# Output of a DFT surrogate (not calculations)

## Al3Sc(111) on W-ended WC(0001) (tungsten carbide structure)
ML-r2SCAN+rVV10 results
remark: this method failed a lab check
interfacial cleavage energy: 3.96 J/m^2

## AlMnGe₂Te₄ (Cm), (010) surface plane
ML-r2SCAN+rVV10 results
γ_surf: 0.45 J/m^2

## sodium monoxide (Fm3̄m), temperature: 300
ML-r2SCAN results
average lattice thermal conductivity κ_L at 300 K without isotope scattering (Boltzmann transport equation, r2SCAN): 10.2 W m⁻¹ K⁻¹

## Pt₇Cu contact on AlN(0001)
ML-r2SCAN with HSE06 band edges results
remark: this method failed a lab check
n-type SBH: 3.44 eV

## OsBiSe (P2₁/c)
ML-HSE06 results
electronic contribution to the dielectric constant: 19.0

## Fe₄Ni₅Rh₁₀ (P4̄m2), (102) surface plane
ML-r2SCAN results
work function φ: 4.66 eV

## germanium antimonide (C2/m)
ML-DD-r2SCANH with spin-orbit coupling results
predicted VBM–CBM gap: 0.60 eV

## CsTl₂NbO₄ (P1), (101̄) surface plane
ML-r2SCAN results
γ_surf: 0.18 J/m^2